Surrogate-model predictions (not first-principles results)

Crystal	Symmetry	Case	Functional	Remark	Transition level above valence band (+1/0) [eV]
monoclinic bismuth orthotantalate	P2/c, no. 13	Ta_Bi defect	ML-r2SCAN with HSE06 band edges	further charges may be stable	3.5
orthorhombic MnMgNiO4 (manganese magnesium nickel oxide)	Cmcm, no. 63	Pr_Mn defect	ML-r2SCAN with HSE06 band edges	further charges may be stable; 4f levels left out	0.7
Li4P2S6	P-3m1	I on S's site	ML-r2SCAN with HSE06 band edges	further charges may be stable	2.1
orthorhombic Rb2Pd3Se4 (rubidium palladium selenide)	Fddd, no. 70	F_Se defect	ML-r2SCAN+rVV10 with HSE06 band edges	further charges may be stable	0.7
CaMoO4	I41/a	interstitial O	ML-HSE06 hybrid DFT	further charges may be stable	1.2
ScIrF6	R-3	F vacancy	ML-HSE06 hybrid DFT	further charges may be stable	1.0
NaOH	R-3	N on O's site	ML-r2SCAN with HSE06 band edges	further charges may be stable	1.6
monoclinic C14H8Cl4K2O5	C2/c, no. 15	O_i defect	ML-DD-RSH-CAM	further charges may be stable	1.8